Predictions of a model fitted to DFT (not calculations).

## Ni<sub>3</sub>Ta<sub>4</sub>O<sub>13</sub> [P-6m2]
ML-r2SCAN results
modulus of rigidity: 67 GPa

## a-SiO<sub>2</sub>/a-HfO<sub>2</sub> heterostructure with a ternary oxide interlayer of 75 cation% Rb and 25 cation% Ho
ML-r2SCAN results
remark: a learned potential made the glass; this method failed a lab check; the HfO2 is largely crystalline
Vth change: -1.709 V

## melt-quenched amorphous Ge<sub>35</sub>Sb<sub>25</sub>Se<sub>31</sub>Ti<sub>9</sub>
ML-r2SCAN+rVV10 results
remark: a learned potential made the glass
formation energy per atom: -0.15 eV/atom

## Sr<sub>2</sub>BeGe<sub>2</sub>O<sub>7</sub> [P-42<sub>1</sub>m], (201) slab
ML-r2SCAN results
E<sub>vac</sub> − E<sub>VBM</sub>: 6.01 eV